ML estimates for materials that may not exist

We ran ML-r2SCAN+rVV10 on orthorhombic Ba4Li2Zn2SbIr3 (Imm2) and found that its plasma frequency is 2.3 eV.

When the (10-12) surface of hexagonal TlTi2CO2 (P6_3/mmc) is calculated with ML-r²SCAN, the surface energy γ is 0.9 J m-2.

When hydrogen vacancy (V_H) diffusion in triclinic C30H24N4O2 (P1) (ion charge: 2, path: the easiest) is calculated with ML-r2SCAN on a learned potential's paths, the E_mig is 0.7 eV.

We ran ML-r2SCAN with HSE06 band edges on Si on Mg's site in MgSiP2 (I-42d) (remark: further charges may be stable) and found that its charge-state transition level (0/+) referenced to the VBM is 1.6 eV.